Approximate values: calculated results with some random noise added.

The table lists the approximate r2SCAN activation barrier for 3D migration (upper bound) for B_{i} migration in 4H-CSi (No. 186, singly positive) as 1.5 eV.
In the approximate r2SCAN description of tantalum-vacancy-assisted migration of tantalum-site gold in WC-type NTa (No. 187), the activation barrier for 3D migration (upper bound) is about 4.68 eV.
With the approximate r2SCAN functional, the activation barrier for 3D migration (upper bound) for Mn_{i} migration in tetragonal OSn (No. 129, doubly positive, unpaired electrons: 5) works out to 0.61 eV.
For reference, the approximate r2SCAN activation barrier for 3D migration (upper bound) for Fe migration by the interstitial mechanism in ZrO2 (P21/c, monoclinic, charge +3, unpaired electrons: 3) (remark: If the spin changes on the way, to 5 unpaired electrons, the barrier in r2SCAN could be as low as 2.87 eV; If the spin changes on the way, to 5 unpaired electrons, the barrier in HSE06 could be as low as 2.59 eV) is 3.75 eV.
Our approximate r2SCAN estimate of the upper bound on the migration barrier in the (1 0 0) plane for zirconium-vacancy-assisted migration of zirconium-site titanium in monoclinic O2Zr (No. 14, net charge -4) is about 2.79 eV.
When zinc-vacancy-assisted migration of zinc-site aluminum in OZn (singly negative) is treated with approximate r2SCAN, the activation barrier for 3D migration (upper bound) is about 1.9 eV.
Checked the approximate r2SCAN activation barrier for 3D migration (upper bound) for H_{i} migration in 4H-CSi (No. 186, singly negative) and got about 3.08 eV.
If you need the activation barrier for 3D migration (upper bound) for gallium-vacancy-assisted migration of gallium-site titanium in GaN (doubly negative), approximate r2SCAN gives 2.09 eV.
As for carbon-vacancy-assisted migration of carbon-site oxygen in 4H-CSi (No. 186, doubly positive), the activation barrier for 3D migration (upper bound) with approximate r2SCAN comes out at 4.98 eV.
At the approximate r2SCAN level, the activation barrier for 3D migration (upper bound) for gallium-vacancy-assisted migration of gallium-site tin in GaN (doubly negative) is about 1.93 eV.
Checked the approximate r2SCAN upper bound on the migration barrier in the (0 1 0) plane for K_{i} migration in polar orthorhombic HfO2 (No. 29, singly positive) and got 1.8 eV.
Here the activation barrier for 3D migration (upper bound) for oxygen-vacancy-assisted migration of oxygen-site sulfur in corundum Al2O3 (No. 167, net charge 0) (remark: At the highest saddle the closed shell isn't the lowest electronic state) is given by approximate r2SCAN as about 4.66 eV.
The approximate r2SCAN result for the activation barrier for 3D migration (upper bound) of Mo_{i} migration in GaN (triply positive, unpaired electrons: 3) (remark: If the spin changes on the way, to 1 unpaired electrons, the barrier in r2SCAN could be as low as 1.70 eV; If the spin changes on the way, to 1 unpaired electrons, the barrier in HSE06 could be as low as 1.93 eV) is about 2.68 eV.
With exchange and correlation described by approximate r2SCAN, the upper bound on the migration barrier in the (1 0 0) plane for oxygen-vacancy-assisted migration of oxygen-site carbon in monoclinic O2Zr (No. 14, net charge 0) is 3.01 eV.
